- double-layer PdSi: ML-r2SCAN+rVV10 (remark: this method failed a lab check) energy per unit area required to separate the layers 0.428 J/m2
- double-layer Re3Se4Cl: ML-r2SCAN+rVV10 (remark: this method failed a lab check) energy per unit area required to separate the layers 0.339 J/m2
- double-layer NbOBr2: ML-r2SCAN+rVV10 (remark: this method failed a lab check) energy per unit area required to separate the layers 0.226 J/m2
- bilayer NiTeSe4: ML-r2SCAN+rVV10 (remark: this method failed a lab check) energy per unit area required to separate the layers 0.383 J/m2
- double-layer MgBr2: ML-r2SCAN+rVV10 (remark: this method failed a lab check) energy per unit area required to separate the layers 0.175 J/m2
- bilayer ZrTaS4: ML-r2SCAN+rVV10 (remark: this method failed a lab check) energy per unit area required to separate the layers 0.320 J/m2
- double-layer Bi2SeTe2: ML-r2SCAN+rVV10 (remark: this method failed a lab check) energy per unit area required to separate the layers 0.296 J/m2
- double-layer AuS: ML-r2SCAN+rVV10 (remark: this method failed a lab check) energy per unit area required to separate the layers 0.377 J/m2